ML-r2SCAN+rVV10 gives AsF$_{10}$Nb (space group P-1) a shear modulus of 8 GPa.